At the ML-DFT (r2SCAN) level, GaAl3B4 [R-3m, No. 166] shows a universal anisotropy index of 6.

At the ML-DFT (r2SCAN) level, Ca3RhPdIn3Ge [P-6, No. 174] shows a universal anisotropy index of 0.6.

At the ML-DFT (r2SCAN) level, Ba2Si3Zn [P63/mmc] shows a universal anisotropy index of 0.13.

According to ML-DFT (r2SCAN), HfNiPdZn [F-43m, No. 216] has a universal anisotropy index of 1.9.